Formula; Symmetry; Functional; Result
CaNbVW; P4mm, tetragonal; ML-r²SCAN; DOS at EF with SOC 0.8 per eV per atom
Br6LuSb; Pmmm, orthorhombic; ML-r2SCAN+rVV10; E_coh 3.4 eV per atom
C2Lu3O4Pt3Sc16; Cmcm, orthorhombic; ML-r²SCAN; reflectance at the dip 35 %
Ni9Ti2Zn; P4/mmm, tetragonal; ML-r²SCAN; reflectivity (450 nm) 64 %
Sc2TaRh9; R-3m; ML-r²SCAN; estimated Eg^SOC 0.0 eV
Au5Zn2Zr2; P-1; ML-r²SCAN; Im ε_inter at ħω = 0.75 eV 50
Sr2CuNiAl2; Ibam; ML-r²SCAN; reflectivity (550 nm) 55 %
Br2Cl4Cs2Os; I4/mmm, tetragonal; ML-r2SCAN+rVV10 shifted to the HSE06 gap; α at 589 nm (direct transitions only) 0 per μm